Machine-learning estimates, not calculations

* Pm-3m TiRe(111)/Fd-3m LaNi2(100) stack: estimated r2SCAN+rVV10 work of separation 4 J/m²
* Pm-3m NbO(100)/Fm-3m Pb(111) stack: estimated r2SCAN+rVV10 work of separation 2.1 J/m²